ML estimates for possibly hypothetical materials

Formula; Symmetry; System; Theory; Remark; Result
Cd(0001)/HfO₂(111) (baddeleyite type) interface; -; -; ML-r²SCAN+rVV10; this method failed a lab check; work of interfacial separation per unit area 0.53 J/m²
Ba₄Zr₃Ga₂Cu₄Pt₂; C2/m, No. 12; -; ML-r²SCAN; -; shear modulus μ 16.9 GPa
AcNpN₃; R3̄c, No. 167; neutral vacant Np site (Va(Np)), Np-rich chemical potentials; ML-r²SCAN; -; formation energy 9.71 eV
amorphous La79Si21 oxynitride with 24% N; -; -; ML-r²SCAN+rVV10; a learned potential made the glass; material density 5.79 g/cm3
Zn₂MgSeO₆; R3, No. 146; (112̄0) face, from the bulk band edges; ML-HSE06; -; ionization potential 8.68 eV
Ti8MoGa2Sn; Cccm; (010) surface; ML-PBEsol; -; vacuum work function 4.23 eV
Ca₂Sc₄Co₃As₃; Cmcm, No. 63; (010) face; an ML model of the study of adsorption in HSE06+D4 (starting from r²SCAN's structures); -; ΔE_O* (HSE06+D4) -1.04 eV
Be₃CdB₂S₆; P3, No. 143; temperature: 300; ML-r²SCAN+rVV10; -; isotopically pure average lattice thermal conductivity at 300 K (r2SCAN, BTE) 12.6 W m⁻¹ K⁻¹
ML BiOI/IrO₂(110) interface; -; -; ML-r²SCAN+rVV10 with HSE06 band edges; this method failed a lab check; n-type Schottky barrier 0.02 eV
FeIrS₄ in bilayer form; -; -; ML-r²SCAN+rVV10; this method failed a lab check; separation work 0.594 J/m²
bilayer Nb2O5; -; -; ML-r²SCAN+rVV10; this method failed a lab check; separation work 0.435 J/m²
I impurity in Au at T = 650 K; -; -; ML-r²SCAN; -; free energy of solute segregation to grain boundaries -0.68 eV
Ba₄La₃Li₂; C2/m, No. 12; -; ML-r²SCAN; -; unscreened plasma frequency 1.50 eV
RuSbTe; P2₁/c, No. 14; substitutional Nd impurity at the Te site (Nd(Te)); ML-r²SCAN with HSE06 band edges; "further charges may be stable; 4f levels left out"; trap level Et − Ev (0/-1) 0.10 eV
SrMgIn₂O₅; Cmcm, No. 63; -; ML-r²SCAN; -; conduction-band effective mass 0.30 mₑ
Rh₂TaSi; I4/mmm, No. 139; (112) face; ML-r²SCAN+rVV10; -; surface energy per unit area 1.92 J/m²